According to ML-r2SCAN, B2Mn2Nb in P4/mbm has a shear modulus of 177 GPa. At the ML-r2SCAN level, a (120)-oriented surface of CaO4Rb2Si in Pca21 shows an ionization energy of 3.40 eV. According to ML-r2SCAN, a (100)-oriented surface of Fe6Tl5 in C2/m has a surface energy of 0.58 J/m2. According to ML-r2SCAN, a dilute Ge solute in Cu in Fm-3m has a heat of solution from its element of 0.05 eV. At the ML-r²SCAN with HSE06 band edges level, F on O's site in MgAl2O4 in Cmcm (remark: further charges may be stable) shows a transition level above valence band (0/-1) of 6.83 eV. According to ML-r2SCAN, a (010)-oriented surface of AlMgRe11 in Imm2 has a surface energy of 2.60 J/m2. According to ML-r²SCAN with HSE06 band edges, a nitrogen-on-oxygen substitution (N(O)) in BCaLaO4 in Pnma (remark: further charges may be stable) has a transition level above valence band (+1/0) of 1.06 eV. At the ML-r2SCAN level, diamond(111) contacted by Os shows an interface energy of 4.30 J/m². According to ML-r2SCAN, CaCoZr2O6 in R-3 has an estimated band gap of 1.73 eV. According to ML-r2SCAN, a (01-12)-oriented surface of OPd2RuZr12 in P3m1 has a surface energy of 1.79 J/m2. At the ML-r²SCAN with hybrid band edges level, the Si0.8Mg0.2O1.1N0.47/4H-SiC interface (remark: a learned potential made the glass; this method failed a lab check) shows an electron barrier of 2.14 eV. At the ML-r2SCAN level, ZnCuTe in F-43m shows an energy of formation of -0.05 eV/atom. According to an ML model of a dielectric-dependent hybrid + SOC, the SrSnO3/PbHfO3 heterojunction, pseudomorphic on NdGaO3(001) (remark: this method failed a lab check) has an electron barrier from the first layer into the second of -0.03 eV. According to ML-r²SCAN+rVV10, LiYF4(101) covered by NiAl(110) (remark: this method failed a lab check) has a work of separation of 0.48 J/m². According to ML-r²SCAN+rVV10, Sr(111) on VSi-ended V3Si(001) (A15 structure) (remark: this method failed a lab check) has a work of separation of 1.93 J/m². According to ML-r²SCAN+rVV10, PbGeSeS glass (atomic ratio Pb:Ge:Se:S = 44:19:20:17) (remark: a learned potential made the glass) has a Young's modulus of 27.3 GPa. According to ML-r²SCAN+rVV10, ZnAl2GeSe6 in P-31m has a bulk modulus of 39.9 GPa. According to ML-r2SCAN, the (100) surface of RbMgBO3 in P213 (from the bulk band edges) has an ionization energy of 5.14 eV. At the ML-r2SCAN level, a neutral O vacancy in (VO)2(TeO3)3 in P21/c (O-rich) shows a defect formation energy of 2.54 eV. At the ML-r²SCAN+rVV10 level, the Cu(110)/1L HfSe2 junction shows a unrelaxed work of separation of 1.00 J/m². At the ML-r²SCAN+rVV10 with HSE06 band edges level, monolayer BiOCl on Ga(010) (remark: this method failed a lab check) shows an electron barrier of -0.19 eV. According to ML-r²SCAN+rVV10, In2O3(110) [Ia-3] with a Cu2O(110) [Pn-3m] overlayer (remark: this method failed a lab check) has a work of separation of 1.82 J/m². At the ML-r²SCAN+U and HSE06 level, GeMn2O6 in P-1 shows an electronic permittivity of 5.54. According to ML-HSE06, a carbon-on-phosphorus substitution (C(P)) in Ba2In5P5 in Pnma (remark: further charges may be stable) has a transition level above valence band (0/-1) of 0.02 eV.